Task: estimate the ML-HSE06 result for SnAg₂SrSe₄ (space group I-42m).
Answer: predicted electronic band gap 0.73 eV

Task: estimate the ML-r2SCAN+rVV10 with HSE06 band edges result for monolayer ZrNCl on CuZn(110) (remark: this method failed a lab check).
Answer: Schottky barrier to the conduction band 0.26 eV

Task: estimate the ML-HSE06 result for SrGe2ScO7 (space group C2).
Answer: optical permittivity ε_opt 3.48

Q: What does ML-HSE06 give for ordered Rb₂Te₀.₅Se₀.₅ (space group P2₁/m)?
A: The predicted electronic band gap is 2.36 eV.

Q: What does ML-r2SCAN+rVV10 give for a neutral Ga vacancy (VGa) in AuGaSe (space group P-3m1) (Ga-rich)?
A: The E_f is 2.02 eV.

Q: What does ML-r²SCAN give for B in Mo at 450 K?
A: The Gibbs free energy of grain boundary segregation is -2.97 eV.

Task: estimate the ML-r²SCAN result for amorphous SiO₂/HfO₂ with a mixed-oxide dipole layer (75% C, 25% Nd) (remark: a learned potential made the glass; this method failed a lab check; the HfO2 is largely crystalline).
Answer: Vth shift -0.594 V

Q: What does ML-r²SCAN give for Nd3Ge2Ru2Rh4Au4 (space group P3m1)?
A: The plasma energy ħω_p is 2.85 eV.